Properties predicted by machine learning for possibly hypothetical materials (not simulated directly)

compound & symmetry & system & method & result \\
\hline
SrCaAg₂O₃ & I4/mcm, tetragonal & temperature: 300 K & ML-DFT-r2SCAN & lattice thermal conductivity κl in the absence of isotopic disorder 2.49 W/(m K) \\
BaNd₂O₄ & Pnma, orthorhombic & temperature: 300 K & ML-DFT-r2SCAN & lattice thermal conductivity κl in the absence of isotopic disorder 3.13 W/(m K) \\
Lu₂RuO₅ & P2₁2₁2₁, orthorhombic & temperature: 300 K & ML-DFT-r2SCAN & lattice thermal conductivity κl in the absence of isotopic disorder 4.7 W/(m K) \\
mercury thiogallate (HgGa₂S₄) & P2₁/c, monoclinic & temperature: 300 & ML-DFT-r2SCAN & average LTC at 300 K excluding isotope scattering, from r2SCAN Boltzmann transport calculations 1.06 W/(m K) \\
Ca₄Al₄Ga₆SnN₁₄ & P2₁/c, monoclinic & temperature: 300 K & ML-DFT-r2SCAN & lattice thermal conductivity κl in the absence of isotopic disorder 7.3 W/(m K) \\
RbTaNb2O8 & P2/c & at 300 K & ML-DFT-r2SCAN & lattice thermal conductivity κl in the absence of isotopic disorder 2.23 W/(m K) \\
Ca₂₄Sb₃Rh₈C₂₄N₂₁ & P6₃/m, hexagonal & temperature: 300 K & ML-DFT-r2SCAN & lattice thermal conductivity κl in the absence of isotopic disorder 1.45 W/(m K) \\
CsInSb₄ & Pnma, orthorhombic & temperature: 300 & ML-DFT-r2SCAN & average LTC at 300 K excluding isotope scattering, from r2SCAN Boltzmann transport calculations 1.22 W/(m K) \\
InCrW₂O₈ & P2/c, monoclinic & temperature: 300 K & ML-r2SCAN+U & lattice thermal conductivity κl in the absence of isotopic disorder 7.2 W/(m K) \\
Cd₂HfO₄ & P4₃22, tetragonal & - & ML-DFT-r2SCAN & average LTC at 300 K excluding isotope scattering, from r2SCAN Boltzmann transport calculations 5.3 W/(m K) \\
Sr₂Sn₃Se₅ & Immm, orthorhombic & - & ML-r2SCAN+rVV10 & average LTC at 300 K excluding isotope scattering, from r2SCAN Boltzmann transport calculations 1.18 W/(m K) \\
potassium yttrium polyphosphate (KYP₄O₁₂) & C2/c, monoclinic & temperature: 300 K & ML-DFT-r2SCAN & lattice thermal conductivity κl in the absence of isotopic disorder 1.24 W/(m K) \\
TiS₂O₈ & C2/c, monoclinic & - & ML-r2SCAN+rVV10 & average LTC at 300 K excluding isotope scattering, from r2SCAN Boltzmann transport calculations 2.07 W/(m K) \\
SrCaMg₄BiSb₃ & P3m1, trigonal & - & ML-r2SCAN+rVV10 & average LTC at 300 K excluding isotope scattering, from r2SCAN Boltzmann transport calculations 3.8 W/(m K) \\
InNaO2 & I41/amd & at 300 K & ML-DFT-r2SCAN & lattice thermal conductivity κl in the absence of isotopic disorder 9.4 W/(m K) \\
Na₂MgF₈ & P2₁/c, monoclinic & temperature: 300 K & ML-DFT-r2SCAN & lattice thermal conductivity κl in the absence of isotopic disorder 1.49 W/(m K) \\
LiCoGe₂O₆ & P3̄1m, trigonal & temperature: 300 & ML-DFT-r2SCAN & average LTC at 300 K excluding isotope scattering, from r2SCAN Boltzmann transport calculations 13.3 W/(m K) \\
ZnBe₂Se₃ & Fdd2, orthorhombic & - & ML-DFT-r2SCAN & average LTC at 300 K excluding isotope scattering, from r2SCAN Boltzmann transport calculations 18.2 W/(m K) \\
pyrochlore lanthanum zirconate & - & temperature: 300 K & ML-DFT-r2SCAN & lattice thermal conductivity κl in the absence of isotopic disorder 2.34 W/(m K) \\
CoAuO₂ & P6₃/mmc, hexagonal & temperature: 300 K & ML-r2SCAN+U & lattice thermal conductivity κl in the absence of isotopic disorder 79 W/(m K) \\
SrCaNiF₆ & P3̄1c, trigonal & temperature: 300 K & ML-r2SCAN+U & lattice thermal conductivity κl in the absence of isotopic disorder 3.19 W/(m K) \\
CZrO4 & P21 & at 300 K & ML-DFT-r2SCAN & lattice thermal conductivity κl in the absence of isotopic disorder 3.17 W/(m K) \\
CsK7Ge4SbP7 & P1 & - & ML-r2SCAN+rVV10 & average LTC at 300 K excluding isotope scattering, from r2SCAN Boltzmann transport calculations 0.55 W/(m K) \\
Li₃CdSbO₅ & P2₁, monoclinic & - & ML-r2SCAN+rVV10 & average LTC at 300 K excluding isotope scattering, from r2SCAN Boltzmann transport calculations 5.2 W/(m K) \\